Neural-network predictions:

[ML-r²SCAN] Sr2Sc5Zn4CrGa3Ag (P-4m2): shear modulus G = 36.0 GPa
[ML-r²SCAN] rhombohedral Li4Al20O31 (R3): shear modulus G = 134 GPa
[ML-r²SCAN] Sr2SnPtSe4 (Pnma): shear modulus G = 19.0 GPa
[ML-r2SCAN+rVV10] monoclinic Na2PrSbSeS3 (P2_1): shear modulus G = 20.5 GPa
[ML-r²SCAN] orthorhombic Ca4Hf3ScTe6O5 (Cmmm): shear modulus G = 34.0 GPa
[ML-r²SCAN] tetragonal Pt4Ga (I4/m): shear modulus G = 51 GPa
[ML-r²SCAN] Cu2MgGaS4 (I-42m): shear modulus G = 24.2 GPa
[ML-r²SCAN] monoclinic EuZrCo3Cu3Au18 (C2/m): shear modulus G = 30.1 GPa
[ML-r2SCAN+rVV10] AgScV2Te4 (R3m): shear modulus G = 24.7 GPa
[ML-r2SCAN+rVV10] N2GeO6 (P21/m): shear modulus G = 14.2 GPa
[ML-r²SCAN] orthorhombic BaAu2O4 (Cmmm): shear modulus G = 25.3 GPa
[ML-r²SCAN] trigonal Zr2AgB3 (P-3m1): shear modulus G = 93 GPa